Surrogate-model predictions

| Formula | Method | Remark | Work of separation [J/m²] |
|---|---|---|---|
| I4/mmm TaNi2(112) on Fm-3m CoSi2(110) | surrogate r2SCAN+rVV10 | - | 4.19 |
| Zr(0001) on LiF(001) (rock salt structure) | surrogate r2SCAN+rVV10 | this method failed a lab check: a work of adhesion's change between two substrates | 0.54 |
| bcc Ta (111)/L21 Co2FeAl (100) stack | surrogate r2SCAN+rVV10 | - | 4.83 |
| hexagonal NbN (10-12)/fcc Au (100) stack | surrogate r2SCAN+rVV10 | - | 3.83 |
| hexagonal Mg (10-11)/TaN (10-11) [P-6m2] stack | surrogate r2SCAN+rVV10 | - | 2.44 |
| P63/mmc K3P(10-10) on Pnma SrIn2O4(100) | surrogate r2SCAN+rVV10 | - | 1.45 |
| anti-ThCr2Si2-type Gd2BiO2 (101)/cubic YIr2 (100) stack | surrogate r2SCAN+rVV10 | - | 2.35 |
| MAX-phase Ti2AlN (10-10)/tetragonal NbTe4 (110) stack | surrogate r2SCAN+rVV10 | - | 1.08 |
| fcc Ag (111)/tetragonal BaAu2O4 (110) stack | surrogate r2SCAN+rVV10 | this method failed a lab check: work of separation | 1.47 |
| I4/mmm La2BiO2(101) on Pbam Ru5Si3(110) | surrogate r2SCAN+rVV10 | - | 2.31 |
| Pnma HfSi(001) on P63mc BeO(10-10) | surrogate r2SCAN+rVV10 | this method failed a lab check: work of separation | 0.81 |
| C15 ZrW2 (110)/cubic Cu3VS4 (110) stack | surrogate r2SCAN+rVV10 | this method failed a lab check: work of separation | 3.4 |
| orthorhombic TiSi (001)/rhombohedral Bi2Se3 (0001) stack | surrogate r2SCAN+rVV10 | this method failed a lab check: work of separation | 0.85 |
| Td-TaIrTe4 (001)/hexagonal Nd (0001) stack | surrogate r2SCAN+rVV10 | - | 1.78 |
| Ibam SiS2(110) on Pa-3 FeS2(100) | surrogate r2SCAN+rVV10 | - | 0.33 |
| cubic CoAl (100)/Pu2C3-type Y2C3 (110) stack | surrogate r2SCAN+rVV10 | - | 3.55 |